Rough figures, taken from calculations and perturbed at random

According to approximate HSE06, Ca on Al's site next to a vacancy of Al in α-Al2O3 (remark: Ca_Al–v_Al(+3) can rearrange into a lower defect; the host may rearrange around Ca_Al–v_Al(+3); Ca_Al–v_Al can rearrange into a lower defect; v_Al(+2) can rearrange into a lower defect; the host may rearrange around v_Al(+2); v_Al can rearrange into a lower defect) has a binding energy for Ca_Al(+1) + v_Al(+2) → Ca_Al–v_Al(+3) of 1.01 eV.